Estimated by a model fitted to DFT

Within ML-r²SCAN+rVV10, a Ce(001)/SrF<sub>2</sub>(110) (fluorite structure) stack (remark: this method failed a lab check: a work of adhesion's change between two substrates) is found to have an interface separation energy of 0.67 J m⁻².
Within ML-r²SCAN+rVV10, Pmc21 ScAlN2(110) [wurtzite (10-10)] on P21/c HfO2(10-1) is found to have a work of separation per unit area of 2.6 J m⁻².
Within ML-r²SCAN+rVV10, P42/mnm Ti2N(110) on P-3m1 MgBe2N2(0001) (remark: this method failed a lab check: work of separation) is found to have a work of separation per unit area of 1.55 J m⁻².
the fcc Cu(111)/β-W(100) interface was studied in ML-r²SCAN+rVV10, where its work of separation per unit area equals 4.38 J m⁻².
Within ML-r²SCAN+rVV10, the hexagonal Zn(0001)/NaTl-type LiGa(110) interface is found to have a work of separation per unit area of 1.36 J m⁻².
the rhombohedral Sb<sub>2</sub>Te<sub>2</sub>Se(0001)/cubic SrCl<sub>2</sub>(111) interface was studied in ML-r²SCAN+rVV10, where its work of separation per unit area equals 0.18 J m⁻².
the TaN(10-11) (P-62m)/rhombohedral KYS<sub>2</sub>(10-14) interface was studied in ML-r²SCAN+rVV10 (remark: this method failed a lab check: work of separation), where its work of separation per unit area equals 1.03 J m⁻².
Within ML-r²SCAN+rVV10, P-6m2 NbN(10-10) on Immm Li2PdO2(011) (remark: this method failed a lab check: work of separation) is found to have a work of separation per unit area of 0.87 J m⁻².
the tetragonal ZnGa<sub>2</sub>Te<sub>4</sub>(100)/cubic NaCl(100) interface was studied in ML-r²SCAN+rVV10, where its work of separation per unit area equals 0.13 J m⁻².
Within ML-r²SCAN+rVV10, Ni(111) on TaB(111) (CrB structure) (remark: this method has passed no lab check, and failed one on pairs that react) is found to have an interface separation energy of 4.72 J m⁻².
Within ML-r²SCAN+rVV10, the tetragonal Ba<sub>2</sub>HfS<sub>4</sub>(001)/cubic RbF(100) interface is found to have a work of separation per unit area of 0.36 J m⁻².
the CsCl-type YbIn(100)/orthorhombic Pd<sub>3</sub>S(001) interface was studied in ML-r²SCAN+rVV10, where its work of separation per unit area equals 3.21 J m⁻².
Within ML-r²SCAN+rVV10, the orthorhombic Ir<sub>2</sub>Si(100)/cubic MgS(100) interface (remark: this method failed a lab check: work of separation) is found to have a work of separation per unit area of 1.53 J m⁻².
Within ML-r²SCAN+rVV10, the rhombohedral CuRhO<sub>2</sub>(10-14)/cubic antiperovskite Ca<sub>3</sub>PN(110) interface is found to have a work of separation per unit area of 2.05 J m⁻².
a CuZn(110)/In<sub>2</sub>O<sub>3</sub>(110) (bixbyite structure) stack was studied in ML-r²SCAN+rVV10 (remark: this method failed a lab check: a work of adhesion's change between two substrates), where its interface separation energy equals 1.57 J m⁻².
Fd-3m Bi2Ru2O7(110) on R32 Ni3Se2(11-20) was studied in ML-r²SCAN+rVV10, where its work of separation per unit area equals 2.33 J m⁻².
the L12 Ni<sub>3</sub>Si(110)/CsCl-type YbPd(111) interface was studied in ML-r²SCAN+rVV10, where its work of separation per unit area equals 3.26 J m⁻².
the L21 Co<sub>2</sub>FeAl(110)/cubic Rb<sub>2</sub>PbCl<sub>6</sub>(110) interface was studied in ML-r²SCAN+rVV10 (remark: this method failed a lab check: work of separation), where its work of separation per unit area equals 1.56 J m⁻².
the tetragonal Ti<sub>5</sub>Se<sub>4</sub>(100)/hexagonal Ru(10-11) interface was studied in ML-r²SCAN+rVV10, where its work of separation per unit area equals 2.39 J m⁻².
the orthorhombic CoGe<sub>2</sub>(110)/tetragonal MnIr(101) interface was studied in ML-r²SCAN+rVV10, where its work of separation per unit area equals 3.41 J m⁻².
Within ML-r²SCAN+rVV10, the hexagonal BaAg<sub>5</sub>(11-21)/cubic ZnS(110) interface (remark: this method failed a lab check: work of separation) is found to have a work of separation per unit area of 0.9 J m⁻².
Within ML-r²SCAN+rVV10, P-3m1 ZrTe2(0001) on P4/nmm InBi(001) is found to have a work of separation per unit area of 0.31 J m⁻².
Within ML-r²SCAN+rVV10, the tetragonal Ta<sub>3</sub>B<sub>2</sub>(110)/cubic LaZn(110) interface is found to have a work of separation per unit area of 3.35 J m⁻².
the spinel ZnAl<sub>2</sub>S<sub>4</sub>(110)/cubic BaZrO<sub>3</sub>(110) interface was studied in ML-r²SCAN+rVV10, where its work of separation per unit area equals 1.34 J m⁻².